Estimated by a model fitted to DFT

| Compound | Functional | Remark | Result |
|---|---|---|---|
| cubic YPt$_3$(110)/cubic NiAl(110) | ML-estimated r2SCAN+rVV10 | - | ideal work of separation (W$_{sep}$) 4.39 J m-2 |
| cubic ScS(100)/cubic VFeSb(100) | ML-estimated r2SCAN+rVV10 | this method failed a lab check: work of separation | ideal work of separation (W$_{sep}$) 1.74 J m-2 |
| orthorhombic ScSi(010)/cubic BN(110) | ML-estimated r2SCAN+rVV10 | this method failed a lab check: work of separation | ideal work of separation (W$_{sep}$) 1.94 J m-2 |
| R-3m HgIn(11-20) on C2/m AlNbO4(001) | ML-estimated r2SCAN+rVV10 | this method failed a lab check: work of separation | ideal work of separation (W$_{sep}$) 0.4 J m-2 |
| Al$_3$Sc(111) in contact with fluorite-structured BaF$_2$(110) | ML-estimated r2SCAN+rVV10 | this method failed a lab check: a work of adhesion's change between two substrates | separation work 0.57 J m-2 |
| I4/mmm Pt2Si(100) on Pnnm InS(100) | ML-estimated r2SCAN+rVV10 | this method failed a lab check: work of separation | ideal work of separation (W$_{sep}$) 1.08 J m-2 |
| tetragonal W$_5$Si$_3$(100)/cubic NaH(100) | ML-estimated r2SCAN+rVV10 | this method failed a lab check: work of separation | ideal work of separation (W$_{sep}$) 1.62 J m-2 |
| hexagonal Ru(0001)/cubic BaS(100) | ML-estimated r2SCAN+rVV10 | this method failed a lab check: work of separation | ideal work of separation (W$_{sep}$) 1.18 J m-2 |
| Pd(001) on Cu2O(111) (cuprite structure) | ML-estimated r2SCAN+rVV10 | this method failed a lab check: a work of adhesion's change between two substrates | separation work 2.25 J m-2 |
| P63/mmc Ta4AlC3(0001) on Pm-3m LuMg(111) | ML-estimated r2SCAN+rVV10 | - | ideal work of separation (W$_{sep}$) 3.26 J m-2 |
| Pd(001) on TaN-ended Ta2N(11−21) (ε-Fe2N structure) | ML-estimated r2SCAN+rVV10 | this method has passed no lab check, and failed one on pairs that react | separation work 4.65 J m-2 |
| W(110) [Im-3m]/tetragonal HgCdTe$_2$(100) [zincblende (110)] | ML-estimated r2SCAN+rVV10 | this method failed a lab check: work of separation | ideal work of separation (W$_{sep}$) 2.13 J m-2 |
| Cr(110) in contact with FeSi-structured RhSi(110) | ML-estimated r2SCAN+rVV10 | this method has passed no lab check, and failed one on pairs that react | separation work 3.67 J m-2 |
| cubic TaIr$_3$(100)/cubic KZnF$_3$(110) | ML-estimated r2SCAN+rVV10 | this method failed a lab check: work of separation | ideal work of separation (W$_{sep}$) 1.86 J m-2 |
| Pb(001) in contact with SiO$_2$(101) (α-cristobalite type) | ML-estimated r2SCAN+rVV10 | this method failed a lab check: a work of adhesion's change between two substrates | separation work 0.22 J m-2 |
| Sc(0001) in contact with Si-ended A15-structured Mo$_3$Si(110) | ML-estimated r2SCAN+rVV10 | this method has passed no lab check, and failed one on pairs that react | separation work 3.77 J m-2 |
| tetragonal NbIr(100)/cubic Rb$_2$Se(110) | ML-estimated r2SCAN+rVV10 | this method failed a lab check: work of separation | ideal work of separation (W$_{sep}$) 1.31 J m-2 |
| P42/mnm CoGa3(001) on I-4 Ni3P(110) | ML-estimated r2SCAN+rVV10 | - | ideal work of separation (W$_{sep}$) 2.66 J m-2 |
| Im-3m Ta(110) on R-3 MgPdF6(11-20) | ML-estimated r2SCAN+rVV10 | this method failed a lab check: work of separation | ideal work of separation (W$_{sep}$) 5.48 J m-2 |
| trigonal Ta$_2$C(01-11)/hexagonal Zr(10-11) | ML-estimated r2SCAN+rVV10 | - | ideal work of separation (W$_{sep}$) 4.48 J m-2 |
| P63/mmc InGaO3(0001) on I41/amd ZrSiO4(100) | ML-estimated r2SCAN+rVV10 | - | ideal work of separation (W$_{sep}$) 1.04 J m-2 |
| Pnma Ir3Si4(100) on I4/m Nb5Te4(110) | ML-estimated r2SCAN+rVV10 | - | ideal work of separation (W$_{sep}$) 1.36 J m-2 |
| orthorhombic Fe$_3$C(110)/cubic TiRu(100) | ML-estimated r2SCAN+rVV10 | - | ideal work of separation (W$_{sep}$) 4.51 J m-2 |
| hexagonal WC(10-11)/monoclinic CoGe(001) | ML-estimated r2SCAN+rVV10 | - | ideal work of separation (W$_{sep}$) 4.07 J m-2 |